These calculated values have been blurred a little, so none is exact.

System: Ga in place of Ge or Si at the interface of Si0.5Ge0.5 on Si(110) (0.6×10¹⁴ per cm²) (remark: the alloy is an ordered stand-in); functional: approximate r2SCAN; ΔE_seg (Si0.5Ge0.5 bulk → interface): about 0.1 eV.
What does approximate HSE06 give for the ΔE_seg (Si0.5Ge0.5 bulk → interface) of a substitutional Ga impurity (Ge or Si site) at the Si0.5Ge0.5-on-Si(001) interface (1.69×10¹⁴ per cm²) (remark: the alloy is an ordered stand-in)? about 0.0 eV.
Note that the approximate r2SCAN segregation energy relative to bulk germanium for the Ge/Si(110) heterojunction with Se on an interfacial Ge or Si site (0.8×10¹⁴ per cm²) is 0.04 eV.
Method: approximate HSE06; property: ΔE_seg (In0.5Al0.5As bulk → interface); structure: the fluorine interstitial at the interface between In0.5Al0.5As and the In0.5Ga0.5As(001) substrate (1.44×10¹⁴ per cm²); value: about -0.04 eV.
At the approximate r2SCAN level, the segregation energy relative to bulk germanium for the Ge/Si(111) heterojunction with Mg on an interfacial Ge or Si site (1.95×10¹⁴ per cm²) is 0.09 eV.
We report the approximate HSE06 ΔE_seg (GaN bulk → interface) for Cu as an interstitial at the interface of AlN on GaN(0001) (2.85×10¹⁴ per cm²) as about 0.18 eV.
Going by approximate r2SCAN, the ΔE_seg (In0.5Ga0.5As bulk → interface) for scandium sitting on gallium or indium sites where the In0.5Ga0.5As layer meets the underlying InP(001) (0.72×10¹⁴ per cm²) should be -0.16 eV.
This section concerns magnesium sitting on aluminum or gallium sites where the Al0.5Ga0.5As layer meets the underlying GaAs(001) (1.56×10¹⁴ per cm²), whose ΔE_seg (Al0.5Ga0.5As bulk → interface) in approximate HSE06 is about 0.02 eV.
In this work, the segregation energy relative to bulk silicon for the Ge/Si(110) heterojunction with S on an interfacial Ge or Si site (1.59×10¹⁴ per cm²) at the approximate r2SCAN level is -0.2 eV.
Approximate r2SCAN puts the segregation energy relative to bulk silicon for O as an interstitial at the interface of Si on Si0.75Ge0.25(001) (1.66×10¹⁴ per cm²) (remark: the alloy is an ordered stand-in; a nearly equal site gives another shift) at 0.0 eV.
The approximate r2SCAN number for the segregation energy relative to bulk silicon of a substitutional B impurity (Ge or Si site) at the Si0.5Ge0.5-on-Si(001) interface (0.84×10¹⁴ per cm²) (remark: the alloy is an ordered stand-in) is about -0.13 eV.
For interstitial Na at the Si0.75Ge0.25/Si(110) interface (1.19×10¹⁴ per cm²) (remark: the alloy is an ordered stand-in), the approximate r2SCAN segregation energy relative to bulk silicon is about -0.2 eV.
For reference, the approximate HSE06 segregation energy relative to bulk silicon for Pb in place of Ge or Si at the interface of Si0.75Ge0.25 on Si(110) (1.19×10¹⁴ per cm²) (remark: the alloy is an ordered stand-in) is -0.1 eV.
At the approximate HSE06 level, the ΔE_seg (GaN bulk → interface) for O_N at the In0.25Ga0.75N/GaN(0001) interface (2.85×10¹⁴ per cm²) is -0.50 eV.
The approximate r2SCAN functional places the ΔE_seg (In0.5Ga0.5As bulk → interface) for manganese sitting on gallium or indium sites where the In0.5Ga0.5As layer meets the underlying InP(001) (1.43×10¹⁴ per cm²) at about -0.01 eV.
When P in place of Ge at the interface of GaAs on Ge(001) (1.55×10¹⁴ per cm²) is treated with approximate r2SCAN, the segregation energy relative to bulk germanium is about -0.25 eV.
The approximate HSE06 prediction for the ΔE_seg (GaN bulk → interface) of Bi_N at the Al0.25Ga0.75N/GaN(0001) interface (2.85×10¹⁴ per cm²) is -0.02 eV.
